Estimates, from a fitted model

# ML-estimated lowest direct gap [eV]; ML-estimated thermal conductivity [W/(m K)]; ML-estimated band gap energy [eV]; ML-estimated highest optical phonon frequency [cm⁻¹]
AgBi0.8In1.2I7 2.0, 0.29, 1.88, 177
Ge0.12Sn0.88S 1.3, 0.8, 1.23, 310
BiAgCl4 3.6, 0.33, 2.96, 262
ZnSiSb2 1.4, 13, 1.18, 354
OsGe4P4 1.6, 6.7, 1.40, 412
BiPSe 0.8, 1.3, 0.59, 336
DySiTe3 1.4, 1.1, 1.08, 465
Cr0.01Ni0.99WO4 2.9, 4.5, 2.88, 896